Surrogate-model predictions

With ML-predicted r²SCAN+rVV10, we obtain for ZnCl2 (100) (Pna21) with an Ag3Sn (100) (Pmmn) overlayer (remark: this method failed a lab check: work of separation) a work of separation of 0.62 J/m². With ML-predicted r²SCAN+rVV10, we obtain for MoS2 (0001) (R3m) with a RuAl (111) (Pm-3m) overlayer (remark: this method failed a lab check: work of separation) a work of separation of 1.66 J/m². With ML-predicted r²SCAN+rVV10, we obtain for Al2Ge2O7 (100) (C2/c) with an Al (111) (Fm-3m) overlayer (remark: this method failed a lab check: work of separation) a work of separation of 1.59 J/m². Calculations on SiO2 (100) (I-42d) with a LiCl (100) (Fm-3m) overlayer with ML-predicted r²SCAN+rVV10 yield a work of separation of 0.98 J/m².